Surrogate-model predictions

crystal	theory	work of separation per unit area [J/m²]
NbIr3(111) deposited on YSi(010)	ML-estimated r2SCAN+rVV10	3.01
NbC(100) deposited on Nb(100)	ML-estimated r2SCAN+rVV10	5.05